# Output of a DFT surrogate for known or invented materials (not simulated directly)

At the ML-r²SCAN with HSE06 band edges level, a ScGa/c-BN(110) Schottky junction (remark: this method failed a lab check) shows a Schottky barrier to the conduction band of 3.01 eV.
According to ML-r²SCAN+rVV10, triclinic C14H15BrN2S in P-1, triclinic has an electron effective mass m* of 5.7 m0.
At the ML-DD-RSH-CAM with spin-orbit coupling level, rhombohedral indium oxide fluoride (InOF) in R-3m, rhombohedral shows an estimated bandgap of 4.97 eV.
At the ML-DFT-r2SCAN level, tetragonal PtW4SiC2 in I4/mcm, tetragonal shows an estimated bandgap of 0.00 eV.
At the ML-DFT-r2SCAN level, monoclinic SrMg2HgTe2Se2O12 in P21, monoclinic shows an electron effective mass m* of 1.39 m0.
At the ML-r²SCAN+rVV10 level, the Ru(0001)/LaB6(111) interface (remark: this method failed a lab check) shows an interface separation energy of 3.14 J m⁻².
According to ML-r²SCAN+rVV10, monoclinic H14RuNO19 in Cm, monoclinic has an E_f of -0.80 eV/atom.
At the ML model of the study of adsorption in HSE06 (starting from r²SCAN's structures) level, the (01-11) facet of trigonal scandium sesquioxide (Sc2O3) in P3121, trigonal shows an adsorption energy E_ads of NH3 calculated with the HSE06 hybrid functional of -1.13 eV.
At the ML-r²SCAN+rVV10 with HSE06 band edges level, a film of Ni(111) on NiCl2(0001) (remark: this method failed a lab check) shows a Schottky barrier to the conduction band of 1.19 eV.
According to ML-DFT-r2SCAN, trigonal Rb3Sc(PO4)2 in P-3m1, trigonal has an ion-clamped dielectric constant of 2.80.
According to ML-r²SCAN and HSE06, monoclinic Sc4Mn2ZnIn2Se12 in Pm, monoclinic has an ε_s of 13.8.
At the ML-DFT-r2SCAN level, the triclinic C4H10N8O6(11-1) surface in P-1, triclinic (from the bulk band edges) shows an ionization energy of 6.60 eV.